compound, space group, functional, me* [mₑ]
Cs3K3HI5, C2/m, ML-r²SCAN+rVV10, 0.71